Output of a DFT surrogate for real and hypothetical materials:

C$_{20}$H$_{16}$F$_8$I$_4$O$_4$ [P-1], (001) slab by ML-r2SCAN+rVV10 → VBM depth below vacuum 5.90 eV
LiSiWAlO$_x$ glass (Li:Si:W:Al = 63:21:12:4) by ML-r²SCAN (remark: a learned potential made the glass) → static relative permittivity 8.1
β-Al0.25Ga1.75O3/β-Al1.25In0.25Ga0.5O3 on β-AlGaO3(−201) by an ML model of a dielectric-dependent hybrid with spin–orbit coupling (remark: this method failed a lab check) → E$_v$(β-Al$_{0.25}$Ga$_{1.75}$O$_3$) - E$_v$(β-Al$_{1.25}$In$_{0.25}$Ga$_{0.5}$O$_3$) 0.04 eV
HfW2 on AlN(000-1) by ML-r²SCAN → interfacial energy γ 1.85 J/m2
Sr$_2$FeGe$_2$Se$_7$ [P2$_1$2$_1$2] by ML-r2SCAN+U → compression modulus 33.6 GPa
Rb6AgZnNb3Te12 [P-1] by ML-r2SCAN+rVV10 → compression modulus 14.2 GPa
RbV(HPS$_3$)$_2$ [Cmc2$_1$] by ML-HSE06 → ε$_∞$ 4.32
Ag2CdSnS4 [I-42m], Si on Sn's site by ML-r2SCAN+rVV10 with HSE06 band edges (remark: further charges may be stable) → (0/-1) level relative to the valence band maximum 1.62 eV
YErAl$_2$O$_6$ [Imm2], (010) slab by an ML model of the study of adsorption in HSE06 (starting from r2SCAN's structures) → DFT-HSE06 adsorption energy of atomic hydrogen 0.54 eV
B–Te–S glass (12 at.% B, 35 at.% Te and 53 at.% S) by ML-r2SCAN+rVV10 (remark: a learned potential made the glass) → density (d) 3.67 g/cm3
CoSn$_2$/GaSb(100) by ML-r²SCAN → interfacial energy γ 0.60 J/m2
monolayer PdSe2 on Co(0001) by ML-r2SCAN+rVV10 → rigid work of separation 2.96 J/m2
Al$_2$WO$_6$ [P4$_2$/mnm] by ML-HSE06 → ε$_∞$ 4.28
TaB$_2$/4H-SiC(0001) by ML-r2SCAN with HSE06 band edges (remark: this method failed a lab check) → n-SBH 0.29 eV
Co$_6$NbO$_8$ [Fm-3m] by ML-HSE06 → predicted VBM–CBM gap 3.06 eV
SrCa7Sb8S16F8 [P1] by ML-HSE06 → predicted VBM–CBM gap 1.53 eV
Zn–Si–Se glass (4 at.% Zn, 10 at.% Si and 86 at.% Se) by ML-r2SCAN+rVV10 (remark: a learned potential made the glass) → formation energy relative to the pure elements -0.10 eV per atom
Hf$_2$SnO$_5$ [Pmmn] by ML-r2SCAN+rVV10 → CBM effective mass 0.68 m₀
non-crystalline Zr0.6Te0.32Pb0.08Ox by ML-r2SCAN+rVV10 (remark: a learned potential made the glass) → E-modulus 77 GPa
potassium hexachlorotellurate (K$_2$TeCl$_6$) [Fm-3m] by ML-r2SCAN+rVV10 → predicted VBM–CBM gap 2.59 eV
Sb$_2$Te$_3$ monolayer/Sc(10-10) interface by ML-r2SCAN+rVV10 with HSE06 band edges (remark: this method failed a lab check) → n-SBH 0.00 eV
PtTe$_2$ monolayer/PdBi$_2$ interface by ML-r2SCAN+rVV10 → rigid work of separation 0.46 J/m2
Dy/ZnO(000-1) by ML-r2SCAN with HSE06 band edges (remark: this method failed a lab check; 4f levels left out) → n-SBH -0.11 eV
Li$_{16}$SeS$_7$ [Ibca] by an ML model of an optimally tuned hybrid with spin-orbit coupling → predicted VBM–CBM gap 5.36 eV